ML-r2SCAN gives BaGa2In2(010) (Imm2, #44) a surface energy γ of 0.7 J/m2.
ML-r2SCAN+rVV10 predicts that the AcS2Se homobilayer (remark: this method failed a lab check) has a work of separation W_sep of 0.34 J/m2.
ML-r2SCAN0 gives ZnF2 (P21/m) an estimated electronic band gap of 7.2 eV.
ML-r2SCAN, quasi-harmonic to first order gives lead pyrotantalate (Ima2, #46) a direction-averaged linear expansion coefficient αL(300 K) computed with the r2SCAN functional of 5 ppm/°C.